Task: estimate the ML-r²SCAN result for amorphous SiO2/HfO2 with an oxide layer of 75% Ba and 25% Sm (remark: a learned potential made the glass; this method failed a lab check; the HfO2 is largely crystalline).
Answer: threshold shift -1.19 V

Task: estimate the ML-r²SCAN result for amorphous SiO2/HfO2 with an oxide layer of 75% Ca and 25% Mo (remark: a learned potential made the glass; this method failed a lab check; the HfO2 is largely crystalline).
Answer: threshold shift -0.67 V

Q: What does ML-r²SCAN give for amorphous SiO2/HfO2 with an oxide layer of 75% Sm and 25% Zr (remark: a learned potential made the glass; this method failed a lab check; the HfO2 is largely crystalline)?
A: The threshold shift is -0.40 V.

Task: estimate the ML-r²SCAN result for amorphous SiO2/HfO2 with an oxide layer of 50% Pm and 50% Ta, at 10.9×10¹⁴ cations/cm² (remark: a learned potential made the glass; this method failed a lab check; the HfO2 is largely crystalline).
Answer: threshold shift -0.28 V

Task: estimate the ML-r²SCAN result for an amorphous SiO₂/HfO₂ gate stack with 75% Mo–25% Pr oxide dipole layer (remark: a learned potential made the glass; this method failed a lab check; the HfO2 is largely crystalline).
Answer: threshold shift -0.36 V

Q: What does ML-r²SCAN give for the a-SiO₂/a-HfO₂ interface with Li–P oxide interlayer (cation ratio 50:50, total cation dose 3.6×10¹⁴ cm⁻²) (remark: a learned potential made the glass; this method failed a lab check; the HfO2 is largely crystalline)?
A: The threshold shift is -0.74 V.

Q: What does ML-r²SCAN give for amorphous SiO2/HfO2 with an oxide layer of 50% Ba and 50% Zr (remark: a learned potential made the glass; this method failed a lab check; the HfO2 is largely crystalline)?
A: The threshold shift is -0.86 V.

Task: estimate the ML-r²SCAN result for an amorphous SiO₂/HfO₂ gate stack with 75% Na–25% Pr oxide dipole layer (remark: a learned potential made the glass; this method failed a lab check; the HfO2 is largely crystalline).
Answer: threshold shift -1.39 V

Task: estimate the ML-r²SCAN result for the a-SiO₂/a-HfO₂ interface with Mo–Sn oxide interlayer (cation ratio 50:50, total cation dose 3.6×10¹⁴ cm⁻²) (remark: a learned potential made the glass; this method failed a lab check; the HfO2 is largely crystalline).
Answer: threshold shift -0.17 V

Q: What does ML-r²SCAN give for amorphous SiO2/HfO2 with an oxide layer of 75% W and 25% Mg (remark: a learned potential made the glass; this method failed a lab check; the HfO2 is largely crystalline)?
A: The threshold shift is -0.19 V.

Q: What does ML-r²SCAN give for an amorphous SiO₂/HfO₂ gate stack with 75% Be–25% B oxide dipole layer (remark: a learned potential made the glass; this method failed a lab check; the HfO2 is largely crystalline)?
A: The threshold shift is 0.08 V.

Task: estimate the ML-r²SCAN result for an amorphous SiO₂/HfO₂ gate stack with 75% Nd–25% Nb oxide dipole layer (remark: a learned potential made the glass; this method failed a lab check; the HfO2 is largely crystalline).
Answer: threshold shift -0.43 V